Machine-learning estimates, not calculations

* monoclinic HfO2, fluorine on the oxygen site beside substitutional silver on the hafnium sublattice: ML-HSE06 binding energy (positive if they attract) (Ag_Hf(-1) + F_O(+1) → Ag_Hf–F_O(0)) 0.86 eV
* rhombohedral YOF, diffusing Hf interstitials, q = +2: ML-estimated HSE06 energy barrier for diffusion (excluding formation) 1.89 eV